Estimates, from a fitted model

# ML-estimated band gap [eV]; ML-estimated melting point T_m [kelvins]; ML-estimated atomic volume Ω [Å³]; ML-estimated hardness [GPa]
RbAlMo₂O₈ = 4.1, 1252, 16.72, 4.8
Ce₀.₁₉Sm₀.₈₁O₁.₇₅ = 3.1, 2399, 14.86, 9
Ag₂HgMnS₄ = 1.3, 1061, 22.4, 1.3
GdCd₄La₃O₁₀ (No. 8) = 3.5, 1789, 15.20, 5.6
Ag₁.₇Cu₀.₃SrGeS₄ = 2.0, 1179, 22.2, 2.1
KLi₃Gd₄O₈ (No. 148) = 5.7, 2013, 13.92, 5.2
Ba2ZnTe3S2O16 = 4.0, 1062, 14.56, 3.7
Hf₀.₅Se₃Ge₀.₅ = 1.2, 1119, 24.4, 1.7
Ga₂O₂.₉₄S₀.₀₆ = 4.8, 1903, 10.59, 13
Nd₄S₃O₄ = 2.6, 1895, 18.61, 5.5
LuBrO₄ (No. 54) = 4.6, 1104, 14.63, 3.4
TaS₂ClO₇ = 4.4, 787, 15.65, 3.4
TaCuAg₂Te₃.₇₅Se₀.₂₅ (No. 111) = 1.5, 1039, 29.1, 1.8
Rb₂SnBr₅.₈I₀.₂ = 2.6, 797, 34.6, 0.68
In2Se2Te2Zn = 1.6, 1195, 29.7, 1.8
CdCu₂Ge₀.₉₂Sn₀.₀₈Te₄ = 0.8, 931, 28.1, 2.2